Estimated by a model fitted to DFT

With surrogate DFT-HSE06, we obtain for the Mg_Zr-Cu_i associate in monoclinic ZrO2 [P21/c, no. 14] an association energy for (Mg_Zr–Cu_i)′ from Mg_Zr′′ + Cu_i^• (positive = bound) of 1.04 eV.
With ML-predicted DFT-HSE06, we obtain for the Al_Zr-K_Hf associate in ZrHfO4 [Pc, no. 7] (an ordered alloy) an association energy for (Al_Zr–K_Hf)′ from Al_Zr′ + K_Hf^× (positive = bound) of 1.5 eV.
Calculations on the B_Si-Ta_C associate in 4H-SiC with estimated DFT-HSE06 yield an association energy for (B_Si–Ta_C)^• from B_Si^× + Ta_C^• (positive = bound) of 2.46 eV.
Calculations on the C_Y-P_Y associate in cubic Y2O3 [Ia-3, no. 206] with surrogate DFT-HSE06 yield an association energy for (C_Y–P_Y)^•••• from C_Y^•• + P_Y^•• (positive = bound) of 0.67 eV.
Calculations on the Mg_Hf-Cu_i associate in o-HfO2 [Pca21, no. 29] with ML-DFT-HSE06 yield an association energy for Fermi energy at mid-gap (positive = bound) of 0.99 eV.
With ML-predicted DFT-HSE06, we obtain for S on Ge's site next to interstitial Na in diamond-cubic Ge [Fd-3m] an association energy for neutral pair from neutral constituents (positive = bound) of 0.65 eV.
Calculations on a substitutional Be atom paired with the vanadium interstitial in C [Fd-3m, no. 227] with ML-estimated DFT-HSE06 yield an association energy for (Be_C–vanadium_i)′ from Be_C′′ + vanadium_i^• (positive = bound) of 3.72 eV.
With ML-DFT-HSE06, we obtain for the N_O-Cr_i associate in alpha-quartz SiO2 an association energy for (N_O–Cr_i)′ from N_O′ + Cr_i^× (positive = bound) of 0.6 eV.
Calculations on interstitial Li next to interstitial Na in hexagonal La2O3 [P-3m1] with estimated DFT-HSE06 yield an association energy for Fermi energy at mid-gap (positive = bound) of 0.03 eV.
With ML-estimated DFT-HSE06, we obtain for a vacancy of O next to interstitial Na in cubic Sc2O3 [Ia-3] an association energy for (v_O–Na_i)^• from v_O^× + Na_i^• (positive = bound) of 0.6 eV.
With ML-estimated DFT-HSE06, we obtain for the Ca_In-Mo_In associate in zincblende InP an association energy for neutral pair from neutral constituents (positive = bound) of 1.49 eV.
Calculations on the C_Zn-S_O associate in B4 ZnO with ML-estimated DFT-HSE06 yield an association energy for neutral pair from neutral constituents (positive = bound) of 1.13 eV.
With ML-estimated DFT-HSE06, we obtain for the Ag_Ge-S_Ge associate in zincblende SiGe [F-43m, no. 216] (an ordered alloy) an association energy for (Ag_Ge–S_Ge)′ from Ag_Ge′ + S_Ge^× (positive = bound) of 1.27 eV.
Calculations on the Ga_Hf-Mn_Si associate in HfSiO4 [I41/amd, no. 141] with ML-predicted DFT-HSE06 yield an association energy for Fermi energy at the valence band edge (positive = bound) of 0.32 eV.
Calculations on the C_B-N_i associate in cubic BAs with ML-estimated DFT-HSE06 yield an association energy for (C_B–N_i)^× from C_B^• + N_i′ (positive = bound) of 1.62 eV.
With ML-estimated DFT-HSE06, we obtain for the C_Ga-Cu_i associate in wurtzite GaN [P63mc, no. 186] an association energy for (C_Ga–Cu_i)^•• from C_Ga^• + Cu_i^• (positive = bound) of 0.85 eV.
Calculations on Ca on Al's site next to W on Al's site in α-Al2O3 [R-3c] with ML-estimated DFT-HSE06 yield an association energy for (Ca_Al–W_Al)′′ from Ca_Al′ + W_Al′ (positive = bound) of -0.19 eV.
With surrogate DFT-HSE06, we obtain for the Be_Ga-v_In associate in ZnGaInO4 [P2/m, no. 10] (an ordered alloy) an association energy for (Be_Ga–v_In)′ from Be_Ga′ + v_In^× (positive = bound) of 0.26 eV.
With ML-DFT-HSE06, we obtain for the Fe_Al-P_Al associate in 2H-AlN an association energy for Fermi energy at mid-gap (positive = bound) of 0.75 eV.
Calculations on the Al_Zn-Li_Zn associate in ZnTe [F-43m, no. 216] with ML-estimated DFT-HSE06 yield an association energy for (Al_Zn–Li_Zn)^× from Al_Zn^• + Li_Zn′ (positive = bound) of 0.37 eV.
Calculations on the Be_W-S_Se associate in 2H-WSe2 with ML-predicted DFT-HSE06 yield an association energy for neutral pair from neutral constituents (positive = bound) of 0.35 eV.
With surrogate DFT-HSE06, we obtain for the Ba_Si-Na_i associate in beta-Si3N4 an association energy for neutral pair from neutral constituents (positive = bound) of 4.8 eV.
Calculations on the Ge_Cd-In_Cd associate in zincblende CdTe with ML-DFT-HSE06 yield an association energy for (Ge_Cd–In_Cd)^• from Ge_Cd^× + In_Cd^• (positive = bound) of 0.16 eV.
Calculations on the Cl_O-In_i associate in c-In2O3 with ML-estimated DFT-HSE06 yield an association energy for neutral pair from neutral constituents (positive = bound) of -0.43 eV.
Calculations on the Ga_As-Re_Ga associate in zincblende GaAs [F-43m, no. 216] with ML-DFT-HSE06 yield an association energy for (Ga_As–Re_Ga)′ from Ga_As′ + Re_Ga^× (positive = bound) of 1.27 eV.
With ML-predicted DFT-HSE06, we obtain for the Be_Mo-Li_i associate in molybdenite (MoS2) [P63/mmc, no. 194] an association energy for (Be_Mo–Li_i)′ from Be_Mo′′ + Li_i^• (positive = bound) of 1.26 eV.
Calculations on Li on Ge's site next to Y on Ge's site in rutile GeO2 [P42/mnm] with ML-DFT-HSE06 yield an association energy for neutral pair from neutral constituents (positive = bound) of 2 eV.
Calculations on the Be_Al-Nb_Al associate in zincblende AlAs [F-43m, no. 216] with ML-estimated DFT-HSE06 yield an association energy for (Be_Al–Nb_Al)^× from Be_Al′ + Nb_Al^• (positive = bound) of 0.41 eV.
Calculations on the Ti_Ga-Ga_i associate in beta-Ga2O3 [C2/m, no. 12] with surrogate DFT-HSE06 yield an association energy for (Ti_Ga–Ga_i)^••• from Ti_Ga^× + Ga_i^••• (positive = bound) of 0.41 eV.
Calculations on the Be_Ga-W_Ga associate in zincblende GaSb with estimated DFT-HSE06 yield an association energy for Fermi energy at mid-gap (positive = bound) of 0.22 eV.
Calculations on the v_Sn-Cu_i associate in rutile SnO2 with ML-predicted DFT-HSE06 yield an association energy for (v_Sn–Cu_i)^•• from v_Sn^× + Cu_i^•• (positive = bound) of 2.03 eV.
With surrogate DFT-HSE06, we obtain for Nb on La's site next to Sr on La's site in rhombohedral LaAlO3 [R-3c] an association energy for (Nb_La–Sr_La)^× from Nb_La^• + Sr_La′ (positive = bound) of 0.23 eV.